Provenance: each value below was estimated by a machine-learned model emulating the named method, and none was calculated or measured. Some random noise has been added.

The pairing energy (neutral pair from neutral constituents, > 0 is attractive) obtained with surrogate HSE06 for the Mn_i–S_Si complex in diamond cubic elemental silicon (Fd-3m) is 1.10 eV.
Within surrogate HSE06, the association energy (neutral defects, energy released on pairing) for the (Au_i–Cr_Si) defect complex in zinc-blende SiGe (No. 216, atomically ordered alloy) comes to 2.3 eV.
Question: For a single C2SbV defect in diamond-cubic Ge (Fd3̄m), what is the total binding energy (neutral cluster relative to all its separate neutral parts, positive if bound) in surrogate HSE06? Answer: 1.9 eV.
Surrogate HSE06 predicts the pairing energy (positive if bound) for neutral pair from neutral constituents for Cu on Si's site next to interstitial Fe in diamond cubic Si (Fd-3m) to be 2.0 eV.
Estimated binding energy (energy cost of separating the pair) for neutral pair from neutral constituents for a complex of the Ta interstitial and a F-on-Ge substitution (Taᵢ–F_Ge) in zinc-blende SiGe (chemically ordered alloy) (surrogate HSE06): 2.9 eV.
The surrogate HSE06 number for the sequential binding energy (energy with which the preformed neutral cluster holds one further neutral interstitial) of the complex formed when one niobium atom in an interstitial position joins the vacancy-dopant cluster B4V in diamond cubic Si is 3.7 eV.
Going by surrogate HSE06, the association energy for neutral pair from neutral constituents (energy released on pairing) for a pair made of a substitutional F dopant and a substitutional Nb dopant (F$_\text{Si}$–Nb$_\text{Si}$) in Si-I should be about 2.7 eV.
Next is interstitial Li next to interstitial Mn in zinc-blende SiGe (F-43m, an ordered alloy), where surrogate HSE06 puts the association energy (neutral defects, energy released on pairing) at 0.8 eV.
For the binding energy of the complex for neutral pair from neutral constituents (positive if bound) of an In–Mg defect pair (In$_\text{Si}$–Mg$_\text{Si}$) in Si (silicon), surrogate HSE06 yields about 0.2 eV.
Property: complex binding energy for neutral pair from neutral constituents (positive if bound); system: the Ca–La complex (Ca_{Si}–La_{Ge}) in zinc-blende Si0.5Ge0.5 (ordered arrangement of the alloy atoms); surrogate HSE06 value: 2.5 eV.
Evaluating the total vacancy-dopant binding energy for a complex of one vacancy and two Be and one Bi on adjoining lattice sites in α-Ge (remark: all defects neutral) with surrogate HSE06 gives 3.4 eV.
Note that the surrogate HSE06 E_bind (neutral defects, > 0 is attractive) for the C_Si-Taᵢ associate in silicon-I is about 0.3 eV.
Surrogate HSE06 predicts the binding energy (positive if they attract) (between neutral defects) for a pair made of gallium at the germanium position and palladium at the silicon position in zinc-blende SiGe (ordered alloy phase) to be 0.8 eV.
Applied to a substitutional indium impurity at the silicon site paired with interstitial copper in zinc-blende Si0.5Ge0.5 (ordered alloy), surrogate HSE06 gives the pair binding energy for neutral defects (positive = bound) as 1.66 eV.
Surrogate HSE06 pair binding energy (neutral defects, energy cost of separating the pair) for a N–Br defect pair (N$_\text{i}$–Br$_\text{Si}$) in Si (silicon): about 1.6 eV.
For reference, the surrogate HSE06 full dissociation energy (cost of separating the cluster into a vacancy and individual dopants, all neutral) for a complex of one vacancy and one Zn and two B on adjoining lattice sites in diamond-cubic Ge is 1.52 eV.
For a system consisting of lithium in an interstitial position adjacent to nitrogen in an interstitial position (Li_{i}–N_{i}) in Si-I, the surrogate HSE06 binding energy (positive if they attract) (between neutral defects) is 1.6 eV.
Result for a Ru substitutional on Si paired with a Be substitutional on Si in zinc blende SiGe (compositionally ordered alloy), surrogate HSE06 level, association energy (positive means attraction) for neutral pair from neutral constituents: about 0.2 eV.
